Surrogate-model predictions.

amorphous Y56Ti29S15 oxide by an ML model of a learned potential -> mass density 4.63 g/cc
melt-quenched amorphous Ge–Sb–Te (16 at.% Ge, 12 at.% Sb and 72 at.% Te) by an ML model of a learned potential -> mass density 5.63 g/cc
amorphous Sb95Sr5 oxynitride with 32% N by an ML model of a learned potential -> mass density 5.07 g/cc
melt-quenched amorphous Ge–Sb–Se (27 at.% Ge, 31 at.% Sb and 42 at.% Se) by an ML model of a learned potential -> mass density 5.13 g/cc
amorphous Si83Ta17 oxide by an ML model of a learned potential -> mass density 3.02 g/cc
melt-quenched amorphous Si-La-Ta-O-N (cation ratio Si:La:Ta = 49:38:13, N/(N+O) = 0.14) by an ML model of a learned potential -> mass density 4.94 g/cc
melt-quenched amorphous AlYTiSiOx (Al:Y:Ti:Si = 46:35:11:8) by an ML model of a learned potential -> mass density 3.88 g/cc
melt-quenched amorphous SiMgAlOx (Si:Mg:Al = 57:26:17) by an ML model of a learned potential -> mass density 2.47 g/cc
melt-quenched amorphous SiLaMgAlOx (Si:La:Mg:Al = 41:23:20:16) by an ML model of a learned potential -> mass density 3.65 g/cc
melt-quenched amorphous Si–Sb–Te–Se (18 at.% Si, 8 at.% Sb, 44 at.% Te and 30 at.% Se) by an ML model of a learned potential -> mass density 4.47 g/cc
melt-quenched amorphous AlTaScOx (Al:Ta:Sc = 47:40:13) by an ML model of a learned potential -> mass density 5.32 g/cc
melt-quenched amorphous Ge–As–Se (45 at.% Ge, 14 at.% As and 41 at.% Se) by an ML model of a learned potential -> mass density 4.66 g/cc
amorphous Al59Si32Ti9 oxynitride with 10% N by an ML model of a learned potential -> mass density 2.78 g/cc
melt-quenched amorphous Ge–Si–Se–S (15 at.% Ge, 40 at.% Si, 36 at.% Se and 9 at.% S) by an ML model of a learned potential -> mass density 3.40 g/cc
melt-quenched amorphous Ga–As–Se (11 at.% Ga, 51 at.% As and 38 at.% Se) by an ML model of a learned potential -> mass density 4.53 g/cc
melt-quenched amorphous La-Si-Y-O-N (cation ratio La:Si:Y = 52:41:7, N/(N+O) = 0.27) by an ML model of a learned potential -> mass density 5.05 g/cc